Estimates, from a fitted model

For each compound: ML-estimated Young's modulus [GPa]; ML-estimated melting point [K]
Cu2La0.02Si0.98Se3, 69, 1083
Nb0.15Ti0.85B1.97, 564, 3301
Yb2Pb2O7, 183, 1878
Ge5Ni4Pt, 164, 1141
HfC0.873S0.097, 400, 3629
cubic Pd0.6Pt0.4 (Pm-3n, #223), 158, 1819
V2PtO7, 90, 1166
BaCuSn, 53, 1151